Surrogate-model predictions

At the estimated r2SCAN level, I migration by the interstitial mechanism in Si2N2O [Cmc21] (orthorhombic, charge -1) shows a migration barrier of 0.78 eV. At the ML-estimated r2SCAN level, interstitial Br diffusion in α-quartz GeO2 (+3 charge state) shows a migration barrier of 1.19 eV. At the surrogate HSE06 level, Co migration by the interstitial mechanism in LaAlO3 [R-3c] (rhombohedral, charge +3) shows a migration barrier of 2.91 eV. At the ML-r2SCAN level, interstitial Cu diffusion in rutile O2Ti (+3 charge state) shows a migration barrier of 0.45 eV. At the surrogate HSE06 level, vacancy-mediated Sc diffusion on the Si sublattice in 3C-CSi (+1 charge state) shows a migration barrier of 6.49 eV. According to ML-predicted r2SCAN, vacancy-mediated Ga diffusion on the F sublattice in orthorhombic F3Y (+5 charge state) has a migration barrier of 2.16 eV. According to surrogate HSE06, vacancy-mediated Cl diffusion on the N sublattice in wurtzite GaN (+1 charge state) has a migration barrier of 4.53 eV. At the ML-r2SCAN level, interstitial Mo diffusion in bulk 2H-S2W (+1 charge state) shows a migration barrier of 1.29 eV. At the ML-estimated HSE06 level, interstitial Ta diffusion in ordered crystalline GaInO4Zn (+1 charge state) shows a migration barrier of 1.08 eV. According to ML-r2SCAN, Nb migration by the vacancy mechanism in Ir [Fm-3m] (fcc, on Ir's site, paired with a vacancy of Ir) has a migration barrier of 2.46 eV. According to surrogate r2SCAN, interstitial Bi diffusion in α-quartz O2Si (-1 charge state) has a migration barrier of 0.7 eV. According to ML-r2SCAN, interstitial Ta diffusion in tetragonal O3SrTi (+3 charge state) has a migration barrier of 2.24 eV.